Machine-learning estimates

With ML-r²SCAN on a learned potential's paths, we obtain for sulfur diffusion via vacancies in Sc$_{5}$GeS$_{4}$ [#87] (path: the easiest) a migration energy of 2.82 eV.
Calculations on thorium diffusion via vacancies in MgThSe$_{3}$ [#63] (ion charge: 2, path: the easiest) with ML-HSE06 on a learned potential's paths yield a migration energy of 1.70 eV.
Calculations on praseodymium diffusion via vacancies in Pr$_{2}$Po$_{4}$O$_{11}$ [#15] (ion charge: 3, path: the easiest) with ML-HSE06 on a learned potential's paths yield a migration energy of 2.50 eV.
Calculations on Zn$_{i}$ diffusion in Sr$_{3}$Ag$_{3}$Zn [#12] (path: the easiest) with ML-r²SCAN on a learned potential's paths yield a migration energy of 0.40 eV.
Calculations on iron diffusion via vacancies in FeTaO$_{4}$ [#12] (ion charge: 3, path: the easiest) with ML-r²SCAN on a learned potential's paths yield a migration energy of 1.59 eV.
Calculations on B$_{i}$ diffusion in Ta$_{3}$AlB$_{4}$ [#47] (path: the easiest) with ML-r²SCAN on a learned potential's paths yield a migration energy of 0.68 eV.
Calculations on magnesium diffusion via vacancies in NaMg$_{30}$AlO$_{32}$ [#123] (ion charge: -1, path: the easiest) with ML-r²SCAN on a learned potential's paths yield a migration energy of 2.20 eV.
With ML-HSE06 on a learned potential's paths, we obtain for Cu migration by the interstitial mechanism in MnCuO2 [R-3m] (charge: 1, path: the easiest) a migration energy of 0.21 eV.
Calculations on Bi migration by the vacancy mechanism in NaZnBi6 [R-3m] (path: the easiest) with ML-r²SCAN on a learned potential's paths yield a migration energy of 0.27 eV.
With ML-r²SCAN on a learned potential's paths, we obtain for Rh migration by the interstitial mechanism in Rh2CrAl [I4mm] (path: the easiest) a migration energy of 0.40 eV.
With ML-r²SCAN on a learned potential's paths, we obtain for Mn migration by the interstitial mechanism in TiMnRhSi [F-43m] (path: the easiest) a migration energy of 0.71 eV.
Calculations on Ba$_{i}$ diffusion in BaSe [#225] (ion charge: 2, path: the easiest) with ML-r²SCAN+rVV10 on a learned potential's paths yield a migration energy of 0.77 eV.